According to ML-r²SCAN+rVV10, Fm-3m MnSe(100) on P42/nmc ZrO2(001) (remark: this method failed a lab check) has a work of separation of 1.01 J m-2.
According to ML-r²SCAN+rVV10, I4/mcm Cr5B3(101) on Fm-3m K2S(110), fit 3 (remark: this method failed a lab check) has a work of separation of 1.34 J m-2.
According to ML-r²SCAN+rVV10, the tetragonal Cu₂ZnSiTe₄ (001)/orthorhombic InGaN₂ (110) [wurtzite (10-10)] interface (remark: this method failed a lab check) has a work of separation of 1.16 J m-2.
According to ML-r²SCAN+rVV10, the orthorhombic HfTe₅ (010)/rhombohedral LiNbO₃ (112̄0) interface (remark: this method failed a lab check) has a work of separation of 0.27 J m-2.
At the ML-r²SCAN+rVV10 level, the monoclinic Ir₄Si₅ (001)/cubic MgO (100) interface (remark: this method failed a lab check) shows a work of separation of 1.20 J m-2.
According to ML-r²SCAN+rVV10, F-43m GaN(100) on I-42d ZnSnSb2(100) (remark: this method failed a lab check) has a work of separation of 2.68 J m-2.
According to ML-r²SCAN+rVV10, Pnnm OsAs2(010) on Immm Li2PdO2(011) (remark: this method failed a lab check) has a work of separation of 0.59 J m-2.
According to ML-r²SCAN+rVV10, I-42d AgGaS2(103) on P63/mmc MoSe2(0001) (remark: this method failed a lab check) has a work of separation of 0.27 J m-2.
At the ML-r²SCAN+rVV10 level, P63/mmc Ru(0001) on R-3m KLuS2(10-14) (remark: this method failed a lab check) shows a work of separation of 1.40 J m-2.
According to ML-r²SCAN+rVV10, the cubic Au (100)/orthorhombic Sr₂Si (001) interface, coincidence cell 2 (remark: this method failed a lab check) has a work of separation of 2.12 J m-2.
According to ML-r²SCAN+rVV10, the monoclinic LaVO₄ (010)/tetragonal Ga₂Te₅ (101) interface, coincidence cell 3 (remark: this method failed a lab check) has a work of separation of 0.52 J m-2.
According to ML-r²SCAN+rVV10, the orthorhombic FeSe₂ (101)/cubic LaMg₃ (110) interface (remark: this method failed a lab check) has a work of separation of 2.15 J m-2.